According to ML-r2SCAN+rVV10, amorphous Zr70Sn26Si4 oxide (remark: a learned potential made the glass) has a Young's modulus of 132 GPa. At the ML-r2SCAN+rVV10 level, amorphous tin magnesium oxide (Sn0.78Mg0.22O1.78) (remark: a learned potential made the glass) shows a Young's modulus of 129 GPa. At the ML-r2SCAN+rVV10 level, a-Se-In-Ge (14 at.% In and 3 at.% Ge, balance Se) (remark: a learned potential made the glass) shows a Young's modulus of 18.0 GPa. At the ML-r2SCAN+rVV10 level, a-HfMgON (36.6 at.% Hf, 2.8 at.% Mg, 30.3 at.% O and 30.3 at.% N) (remark: a learned potential made the glass) shows a Young's modulus of 164 GPa. At the ML-r2SCAN+rVV10 level, a-Te-Ge-Se-In (28 at.% Ge, 24 at.% Se and 9 at.% In, balance Te) (remark: a learned potential made the glass) shows a Young's modulus of 23.6 GPa. According to ML-r2SCAN+rVV10, a-Te-Sb-Ga-Se (20 at.% Sb, 18 at.% Ga and 9 at.% Se, balance Te) (remark: a learned potential made the glass) has a Young's modulus of 22.8 GPa. According to ML-r2SCAN+rVV10, a-SiSrON (32.7 at.% Si, 9.2 at.% Sr, 25 at.% O and 33.1 at.% N) (remark: a learned potential made the glass) has a Young's modulus of 123 GPa. According to ML-r2SCAN+rVV10, a-Bi-Ba-Se-Si (22 at.% Ba, 4 at.% Se and 3 at.% Si, balance Bi) (remark: a learned potential made the glass) has a Young's modulus of 27.3 GPa. At the ML-r2SCAN+rVV10 level, amorphous Si51B27Al14Ge8 oxide (remark: a learned potential made the glass) shows a Young's modulus of 53 GPa. At the ML-DFT-r2SCAN level, Fe-Sn-P metallic glass (15 at.% Sn and 14 at.% P, balance Fe) (remark: a learned potential made the glass; the modulus is about 15% above a fully relaxed glass's) shows a Young's modulus of 111 GPa. According to ML-r2SCAN+rVV10, a-SiMgON (35.9 at.% Si, 3.6 at.% Mg, 30.9 at.% O and 29.7 at.% N) (remark: a learned potential made the glass) has a Young's modulus of 159 GPa. At the ML-r2SCAN+rVV10 level, a-Si-S (38 at.% S, balance Si) (remark: a learned potential made the glass) shows a Young's modulus of 46.8 GPa. At the ML-DFT-r2SCAN level, Al-P metallic glass (11 at.% P, balance Al) (remark: a learned potential made the glass; the modulus is about 15% above a fully relaxed glass's) shows a Young's modulus of 84 GPa. According to ML-r2SCAN+rVV10, amorphous barium lead aluminum oxide (Pb/(Ba+Pb+Al) = 0.19, Al/(Ba+Pb+Al) = 0.16) (remark: a learned potential made the glass) has a Young's modulus of 39.2 GPa. According to ML-r2SCAN+rVV10, a-Se-Zn-Sb (20 at.% Zn and 8 at.% Sb, balance Se) (remark: a learned potential made the glass) has a Young's modulus of 21.5 GPa. According to ML-r2SCAN+rVV10, amorphous C53B44H3 at 2.732 g/cm³ (remark: a learned potential made the glass) has a Young's modulus of 441 GPa. According to ML-r2SCAN+rVV10, a-Se-Si-Pb (19 at.% Si and 9 at.% Pb, balance Se) (remark: a learned potential made the glass) has a Young's modulus of 13.7 GPa. At the ML-r2SCAN+rVV10 level, amorphous tantalum titanium gallium oxide (Ta0.81Ti0.14Ga0.05O2.38) (remark: a learned potential made the glass) shows a Young's modulus of 93 GPa. According to ML-DFT-r2SCAN, amorphous W78Zr13B9 (remark: a learned potential made the glass; the modulus is about 15% above a fully relaxed glass's) has a Young's modulus of 195 GPa. At the ML-r2SCAN+rVV10 level, amorphous Hf42Al37Si21 oxide (remark: a learned potential made the glass) shows a Young's modulus of 129 GPa. According to ML-r2SCAN+rVV10, amorphous P50Zr24Bi16Si10 oxide (remark: a learned potential made the glass) has a Young's modulus of 60 GPa. At the ML-DFT-r2SCAN level, amorphous Ge35B43Mo22 (remark: a learned potential made the glass; the modulus is about 15% above a fully relaxed glass's) shows a Young's modulus of 141 GPa. According to ML-r2SCAN+rVV10, amorphous Ti60Mg40 oxide (remark: a learned potential made the glass) has a Young's modulus of 125 GPa. At the ML-r2SCAN+rVV10 level, amorphous Hf0.75B0.15Mg0.1OxNy (N/(N+O) = 0.16) (remark: a learned potential made the glass) shows a Young's modulus of 143 GPa.